## C22H36N4O12 (space group P-1)
ML-r²SCAN+rVV10 results
incompressibility: 17 GPa

## BaSrInGa (space group Amm2)
ML-r2SCAN results
incompressibility: 25 GPa

## Sc3Zr3InAl (space group R-3m)
ML-r2SCAN results
incompressibility: 82 GPa

## PaVAgIrS3 (space group P1)
ML-r²SCAN+rVV10 results
incompressibility: 96 GPa

## Dy4Y2Sb2AsP2Se (space group I-4m2)
ML-r2SCAN results
incompressibility: 80 GPa

## Pr2Sm2MgCdCu8 (space group P2)
ML-r2SCAN results
incompressibility: 76 GPa

## RuMoS4 (space group C2/m)
ML-r2SCAN results
incompressibility: 49 GPa

## NiGaF5 (space group C2/c)
ML-r²SCAN+U results
incompressibility: 100 GPa

## Y5PdSe4 (space group I4/mmm)
ML-r2SCAN results
incompressibility: 79 GPa

## PtAl4Ge (space group I41/amd)
ML-r2SCAN results
incompressibility: 106 GPa

## Sr6CuAg2 (space group C2/m)
ML-r2SCAN results
incompressibility: 18 GPa

## Sr3Ga2O5Cl2 (space group R32)
ML-r2SCAN results
incompressibility: 67 GPa

## Cd2Pb2As3P (space group C2)
ML-r²SCAN+rVV10 results
incompressibility: 52 GPa

## Mg4CdS5 (space group I4/m)
ML-r2SCAN results
incompressibility: 81 GPa

## Ba2Ca2Sb2Se (space group I4/mmm)
ML-r²SCAN+rVV10 results
incompressibility: 37 GPa

## K3Sr2Cl7 (space group I4/mmm)
ML-r2SCAN results
incompressibility: 21 GPa

## Na2ScPuTe4 (space group P2/m)
ML-r²SCAN+rVV10 results
incompressibility: 35 GPa

## Y3Sc7O14 (space group Amm2)
ML-r2SCAN results
incompressibility: 173 GPa

## Sc4Ni2C5 (space group Pmm2)
ML-r2SCAN results
incompressibility: 163 GPa

## Sm2SbN (space group P4/nmm)
ML-r²SCAN+rVV10 results
incompressibility: 77 GPa

## Ac2Gd12V3Ir3 (space group Cm)
ML-r2SCAN results
incompressibility: 48 GPa

## CsHgBi (space group Cmcm)
ML-r2SCAN results
incompressibility: 12 GPa

## Zr6Al6BCBr24 (space group R-3)
ML-r²SCAN+rVV10 results
incompressibility: 20 GPa

## BaPdF6 (space group R-3)
ML-r2SCAN results
incompressibility: 47 GPa